Estimated by a model fitted to DFT

Within ML-r²SCAN+rVV10, Ir(110) on an YB6(110) substrate is found to have a work of separation of 4.33 J/m².